Surrogate-model predictions for possibly hypothetical materials (not simulated directly)

Compound, Theory, Remark, Vth change [V]
amorphous SiO₂–HfO₂ dielectric stack incorporating a layer of Zr–Te–O with cation fractions of 75% Zr and 25% Te, ML-r²SCAN, a learned potential made the glass; this method failed a lab check; the HfO2 is largely crystalline, -0.308
amorphous SiO₂–HfO₂ dielectric stack incorporating a layer of Sm–Mg–O with cation fractions of 75% Sm and 25% Mg, ML-r²SCAN, a learned potential made the glass; this method failed a lab check; the HfO2 is largely crystalline, -0.477
amorphous SiO₂–HfO₂ dielectric stack incorporating a layer of Y–Tl–O with cation fractions of 75% Y and 25% Tl, ML-r²SCAN, a learned potential made the glass; this method failed a lab check; the HfO2 is largely crystalline, -0.619
amorphous SiO₂/HfO₂ with a dipole layer of Bi oxide, ML-r²SCAN, a learned potential made the glass; this method failed a lab check; the HfO2 is largely crystalline, -0.719
amorphous SiO₂–HfO₂ dielectric stack incorporating a layer of Al–Rb–O with cation fractions of 75% Al and 25% Rb, ML-r²SCAN, a learned potential made the glass; this method failed a lab check; the HfO2 is largely crystalline, -0.569
amorphous SiO₂–HfO₂ dielectric stack incorporating a layer of Nb–Po–O with cation fractions of 75% Nb and 25% Po, ML-r²SCAN, a learned potential made the glass; this method failed a lab check; the HfO2 is largely crystalline, -0.645
amorphous SiO₂–HfO₂ dielectric stack incorporating a layer of Ho–Mg–O with cation fractions of 75% Ho and 25% Mg, ML-r²SCAN, a learned potential made the glass; this method failed a lab check; the HfO2 is largely crystalline, -0.348
amorphous SiO2/HfO2 with an oxide layer of 75% B and 25% Ra, ML-r²SCAN, a learned potential made the glass; this method failed a lab check; the HfO2 is largely crystalline, -0.689
amorphous SiO₂–HfO₂ dielectric stack incorporating a layer of Dy–Gd–O with cation fractions of 50% Dy and 50% Gd, ML-r²SCAN, a learned potential made the glass; this method failed a lab check; the HfO2 is largely crystalline, -0.416
amorphous SiO₂–HfO₂ dielectric stack incorporating a layer of Sc–Tc–O with cation fractions of 50% Sc and 50% Tc, ML-r²SCAN, a learned potential made the glass; this method failed a lab check; the HfO2 is largely crystalline, -0.217
amorphous SiO₂–HfO₂ dielectric stack incorporating a layer of Ga–Sr–O with cation fractions of 50% Ga and 50% Sr, ML-r²SCAN, a learned potential made the glass; this method failed a lab check; the HfO2 is largely crystalline, -0.619
amorphous SiO2/HfO2 with an oxide layer of 50% Tc and 50% Rb, ML-r²SCAN, a learned potential made the glass; this method failed a lab check; the HfO2 is largely crystalline, -1.178
amorphous SiO2/HfO2 with an oxide layer of 75% Mo and 25% Sc, ML-r²SCAN, a learned potential made the glass; this method failed a lab check; the HfO2 is largely crystalline, -0.197
stack with a mixed oxide of lanthanum (50%) and uranium (50%) between amorphous SiO₂ and amorphous HfO₂ at a coverage of 3.6×10¹⁴ cations/cm², ML-r²SCAN, a learned potential made the glass; this method failed a lab check; the HfO2 is largely crystalline, -0.327
amorphous SiO₂–HfO₂ dielectric stack incorporating a layer of Mo–Mg–O with cation fractions of 75% Mo and 25% Mg, ML-r²SCAN, a learned potential made the glass; this method failed a lab check; the HfO2 is largely crystalline, -0.246
amorphous SiO₂/HfO₂ with a dipole layer of B oxide, ML-r²SCAN, a learned potential made the glass; this method failed a lab check; the HfO2 is largely crystalline, -0.140